Co1 Ga1 Ir3 La1 in No. 187 | ML-DFT (r2SCAN) | incompressibility 191 GPa
F in hcp Co at 400 K | ML-DFT (r2SCAN) | free energy of grain boundary segregation -1.16 eV
SrCrU2N5 in Immm | ML-hybrid DFT (HSE06) | estimated E_g 0.54 eV
Al12 Co3 Fe12 Ir16 La4 in No. 1 | ML-DFT (r2SCAN) | plasma frequency ω_p 2.07 eV
Ag3 Ga7 in No. 87 | ML-DFT (r2SCAN) | E_form 0.12 eV atom⁻¹
L21 Ni2HfGa, (331) surface plane | ML-DFT (r2SCAN) | work function φ 4.30 eV
Ga1 Mo1 O3 in No. 148 | ML-r2SCAN+U and HSE06 | static k value 13.1
Ag1 Cd2 Ga1 O4 in No. 121, Li substituting for Cd | ML-hybrid DFT (HSE06) (remark: further charges may be stable) | (0/1-) CTL above the VBM 0.44 eV
Al1 Ca3 N3 in No. 14, Si substituting for Al, growth conditions giving the lowest defect formation energy | ML-r2SCAN with HSE06 band edges (remark: further charges may be stable) | defect formation energy E^f for a mid-gap Fermi level 0.35 eV
LaY4S6 in P4 | ML-hybrid DFT (HSE06) | estimated E_g 0.00 eV
MgTa2N4 in P212121 | ML-DFT (r2SCAN) | G 105 GPa
Be6 Cu1 La4 Mn1 Nd4 in No. 99, neutral Mn vacancy, Mn-rich conditions | ML-DFT (r2SCAN) | ΔE_f 0.70 eV
Pt2Ge(11-21) [P-62m]/In6WO12(0001) [R-3] interface | ML-r2SCAN+rVV10 (remark: this method failed a lab check) | work of separation per unit area 1.18 J m-2
RbAg2F4 in C2/c | ML-hybrid DFT (HSE06) | estimated E_g 1.58 eV
Mg1 Nb1 Pd6 in No. 123 | ML-DFT (r2SCAN) | plasma frequency ω_p 3.30 eV
Ga1 Nb1 O4 in No. 12, Ga self-interstitial, growth conditions giving the lowest defect formation energy | ML-r2SCAN with HSE06 band edges (remark: further charges may be stable) | defect formation energy E^f for a mid-gap Fermi level 0.03 eV
Ba1 O6 Sb2 in No. 162, Ba vacancy migration, ion charge: 2, path: the easiest | ML-HSE06 on a learned potential's paths | diffusion barrier 2.20 eV
Li8TlCd8B7O24 in Pm | ML-DFT (r2SCAN) | r2SCAN-BTE orientationally averaged lattice thermal conductivity at 300 K in the isotopically pure limit 2.56 W m⁻¹ K⁻¹
O4 Ti1 Zn2 in No. 154 | ML-DFT (r2SCAN) | r2SCAN-BTE orientationally averaged lattice thermal conductivity at 300 K in the isotopically pure limit 4.0 W m⁻¹ K⁻¹
BeTe(001)/PdH interface | ML-DFT (r2SCAN) | interface energy E_int 0.01 J m-2
Br2 F4 Os1 Tl2 in No. 12 | ML-hybrid DFT (HSE06) | estimated E_g 1.98 eV
As1 Ba3 Ca1 Fe1 O8 in No. 7 | ML-hybrid DFT (HSE06) | estimated E_g 3.82 eV
O5 Si1 Sr1 Ti1 in No. 15, Li substituting for Sr, growth conditions giving the lowest defect formation energy | ML-r2SCAN with HSE06 band edges (remark: further charges may be stable) | defect formation energy E^f for a mid-gap Fermi level 0.96 eV
Ba3 P1 Sb1 in No. 62, (010) surface plane, from the bulk band edges | ML-r2SCAN+rVV10 | E_vac − E_VBM 2.98 eV